None of the values below was calculated or measured; each is a machine-learned estimate of what the named method would yield. Some random noise has been added.

Our surrogate DFT-r2SCAN estimate of the segregation energy (dopant energy at the best interface site minus that inside the semiconductor) for a single Zn interstitial at the junction of TaIr3 (relaxed from COD 1538001) and Si(110) (remark: an idealized interface) is -2.4 eV.
Note on the Sn(100)-on-MoB(110) interface carrying O at an areal density of 10.7 nm^-2 (remark: not checked against measurements): relaxed adhesion energy (work per area to split the interface, minimized over which surface keeps the impurity) with surrogate DFT-r2SCAN is about 0.41 J m⁻².
The binding energy (positive if they attract) (between neutral defects) for the silicon–zinc complex (Si(Al)–Zn(i)) in theta-Al2O3, according to surrogate DFT-HSE06, is -0.4 eV.
With exchange and correlation described by surrogate DFT-r2SCAN, the work of separation after relaxation for the Rh(111)-on-MgF2(101) interface carrying an amount of C equivalent to 0.53 ML (remark: not checked against measurements) is 0.09 J m⁻².
If surrogate DFT-r2SCAN is used for K(110) bonded to C-terminated W2C(110) with H impurities at 1.0e15 cm⁻² in between (remark: not checked against measurements), the resulting work of separation is 1.4 J m⁻².
